Sc1 Si1 Te1 (P4/nmm, tetragonal) by ML-PBEsol + SOC => electron-phonon resistivity at 300 K 22.1 μΩ-cm
In2Si2AsS7O2 (C2/m) by ML-r2SCAN => predicted energy band gap 1.29 eV